Machine-learning estimates for materials that may not exist (not calculations):

an ML model of a dielectric-dependent hybrid + SOC predicts that a BiGaO3/Ba0.5Sr0.5TiO3 heterostructure, pseudomorphic on SrHf0.25Ti0.75O3(001) (remark: this method failed a lab check) has a hole barrier from the first layer into the second of 0.58 eV.
an ML model of a dielectric-dependent hybrid + SOC gives a LaAl0.5Sc0.5O3/Y0.5Bi0.5ScO3 heterostructure, pseudomorphic on KNbO3(001) (remark: this method failed a lab check) a hole barrier from the first layer into the second of -0.96 eV.
an ML model of a dielectric-dependent hybrid + SOC gives a sodium niobate/BiIn0.25Lu0.75O3 heterostructure, pseudomorphic on Sr0.5Ca0.5HfO3(001) (remark: this method failed a lab check) a hole barrier from the first layer into the second of -0.74 eV.
an ML model of a dielectric-dependent hybrid + SOC predicts that a β-Al1.5In0.5O3/β-Ga2O3 heterostructure, pseudomorphic on β-Al0.5In0.5GaO3(−201) (remark: this method failed a lab check) has a hole barrier from the first layer into the second of -0.17 eV.